Estimates from a network trained on simulations (not first-principles results)

Cs2 F6 Mn1 Na1 in I4/mmm | ML-HSE06 hybrid DFT | estimated band gap 3.52 eV
HfSiSe3 bilayer | ML-r²SCAN+rVV10 (remark: this method failed a lab check) | work of separation 0.286 J/m²
YTe/AlN(10-10) | ML-r²SCAN with HSE06 band edges (remark: this method failed a lab check) | electron barrier 2.04 eV
Br8 Ga2 Zn1 in C2/m | ML-r²SCAN+rVV10 | hole mass 3.00 m_e
Pt9 Ti2 V1 in P-4m2 | ML-r2SCAN meta-GGA | bulk modulus 256 GPa
C1 Ca2 Pd4 Sn1 in P-3m1 | ML-r2SCAN meta-GGA | plasma frequency 4.95 eV
beta-magnesium pyrovanadate, Mg-site Ni (Ni_{Mg}) | ML-r²SCAN with HSE06 band edges (remark: further charges may be stable) | transition level above valence band (0/-1) 3.97 eV
As1 Mg2 Sb1 Zn1 in P3m1 | ML-r2SCAN meta-GGA (remark: without LO-TO splitting) | highest zone-center phonon frequency 262 cm⁻¹
In7AsP6 in I-4m2 | ML-r²SCAN+rVV10 | hole mass 0.51 m_e
(Al,Ra)Ox-inserted amorphous SiO2/HfO2 (inserted cations: 75% Al, 25% Ra) | ML-r2SCAN meta-GGA (remark: a learned potential made the glass; this method failed a lab check; the HfO2 is largely crystalline) | threshold shift -0.332 V
BZrVO6 in P42nm | ML-r²SCAN+U | hole mass 1.93 m_e
Ge2 Mg1 Y2 in P4/mbm | ML-r2SCAN meta-GGA | bulk modulus 78 GPa
TbWMoSi2N in Pmmm | ML-r2SCAN meta-GGA | bulk modulus 206 GPa
Cu3Sn(021) [Pmmn]/Mg4Nb2O9(0001) [P-3c1] Schottky contact | ML-r²SCAN+rVV10 with HSE06 band edges (remark: this method failed a lab check) | electron barrier 2.02 eV
amorphous N58Si18B17H7 at 1.827 g/cm³ | ML-r²SCAN+rVV10 (remark: a learned potential made the glass) | Young's modulus 121 GPa
O6 Pd1 Sr2 Ti1 in C2/m | ML-r²SCAN+U and HSE06 | static dielectric constant 42.7
Fe1 Ir6 V5 in Immm | ML-r2SCAN meta-GGA | formation energy -0.52 eV per atom
HfN(100)–monolayer Bi2Te3 interface | ML-r²SCAN+rVV10 with HSE06 band edges (remark: this method failed a lab check) | electron barrier -0.89 eV
Mg1 Mn3 O12 P3 in C2 | ML-r²SCAN+U | mean electron effective mass 2.04 electron masses
Nb4 O5 Rb4 Se5 in P2_1 | ML-r2SCAN meta-GGA | bulk modulus 27.7 GPa
Co5 Pd3 in I-4m2 | ML-r2SCAN meta-GGA | bulk modulus 191 GPa
amorphous SiO2/HfO2 with an oxide layer of 75% Ba and 25% Ag | ML-r2SCAN meta-GGA (remark: a learned potential made the glass; this method failed a lab check; the HfO2 is largely crystalline) | threshold shift -1.344 V
Sn6P2Se3S in C2/m | ML-HSE06 hybrid DFT | estimated band gap 0.00 eV
Ru4 Sc3 Ta1 in P4/mmm | ML-r2SCAN meta-GGA | bulk modulus 180 GPa
Mn1 Se3 Sr1 Zn1(001) in Cmcm | ML-r2SCAN meta-GGA | surface energy 0.47 J/m²
Cu(100) [Fm-3m]/AlGa3N4(010) [Cm] [wurtzite (11-20)] Schottky contact | ML-r²SCAN+rVV10 with HSE06 band edges (remark: this method failed a lab check) | electron barrier 1.60 eV
Li2CeP2(0001) [P-3m1]/SnS2(0001) [P-3m1] interface | ML-r²SCAN+rVV10 with HSE06 band edges | valence offset (film less substrate) 1.65 eV
Ge1 Ir2 Y2(123) in Immm | ML-RPBE | adsorption energy of H by RPBE -0.54 eV
ZrPd3/c-BN(110) | ML-r²SCAN with HSE06 band edges (remark: this method failed a lab check) | electron barrier 2.80 eV
Hf3 Pd2 Si4 in R-3 | ML-r2SCAN meta-GGA | shear modulus 71 GPa
SrZr0.5Sn0.5O3/K0.5Na0.5TaO3 interface grown on SrZr0.5Sn0.5O3(001) | an ML model of a dielectric-dependent hybrid + SOC (remark: this method failed a lab check) | hole barrier from the first layer into the second -0.65 eV
Pt2 Sn2 Ta1 Y1 in I-42d, Sn on the Ta site (SnTa) | ML-r²SCAN with HSE06 band edges (remark: further charges may be stable) | transition level above valence band (0/-1) 0.15 eV